Estimates for ideal, clean interfaces

film of Tl(0001) on Ti2O3(11-20)
functional: surrogate r2SCAN+rVV10
work per unit area to separate the interface into two free surfaces: 0.61 J m⁻²

film of NbB(010) on NiMnSb(100)
functional: surrogate r2SCAN+rVV10
work per unit area to separate the interface into two free surfaces: 4.08 J m⁻²

film of TiAl3(101) on LaZn(111)
functional: surrogate r2SCAN+rVV10
work per unit area to separate the interface into two free surfaces: 2.75 J m⁻²

film of NiGe(001) on CuAu(110)
functional: surrogate r2SCAN+rVV10
work per unit area to separate the interface into two free surfaces: 2.39 J m⁻²

film of Pd2Si(0001) on Tb(0001)
functional: surrogate r2SCAN+rVV10
work per unit area to separate the interface into two free surfaces: 3.75 J m⁻²

YB-terminated YB2(11−21) (aluminium diboride type) covered by Sn(100)
functional: surrogate r2SCAN+rVV10
remark: this method has passed no lab check, and failed one on pairs that react
reversible work per unit area to separate the interface into two free surfaces: 1.66 J m⁻²

P212121 BaGeO3(001) on P42/mnm MnO2(100)
functional: surrogate r2SCAN+rVV10
work per unit area to separate the interface into two free surfaces: 1.09 J m⁻²

film of Pt2B(10-10) on Ag(111)
functional: surrogate r2SCAN+rVV10
work per unit area to separate the interface into two free surfaces: 2.44 J m⁻²

film of Cr3C2(001) on CdSiAs2(110)
functional: surrogate r2SCAN+rVV10
remark: this method failed a lab check: work of separation
work per unit area to separate the interface into two free surfaces: 2.66 J m⁻²

film of SrAg5(0001) on Ca3Ti2O7(110)
functional: surrogate r2SCAN+rVV10
remark: this method failed a lab check: work of separation
work per unit area to separate the interface into two free surfaces: 1.06 J m⁻²

film of TiH2(101) on SrSb2O6(11-20)
functional: surrogate r2SCAN+rVV10
remark: this method failed a lab check: work of separation
work per unit area to separate the interface into two free surfaces: 2.61 J m⁻²

film of LiGa(111) on V3B4(110)
functional: surrogate r2SCAN+rVV10
work per unit area to separate the interface into two free surfaces: 2.27 J m⁻²